Compound, Symmetry, System, Theory, Remark, Acceptor level (0/−) below Ec [eV]
ordered CaSn0.5Ge0.5N2, "Pmn21, No. 31", Sn-site Sb (SbSn), ML-HSE, further charges may be stable, 0.01
GaBi3O6, "Cmc21, No. 36", vacancy on the Bi sublattice (VBi), ML-r2SCAN with HSE06 band edges, further charges may be stable, 2.72
ScCuBaSe2Te, "Cmcm, No. 63", Ba-site K (KBa), ML-HSE, further charges may be stable, 1.14
zinc metaphosphate, "Pbcn, No. 60", vacancy on the P sublattice (VP), ML-r2SCAN with HSE06 band edges, further charges may be stable, 3.92